* NaLi2Mn2AgCl11 (space group R-3m): ML-r2SCAN+U+rVV10 resistivity times mean free path along best axis 76 ×10⁻¹⁶ Ω m²
* CaNiGa (space group P-6): ML-r2SCAN resistivity times mean free path along best axis 9.8 ×10⁻¹⁶ Ω m²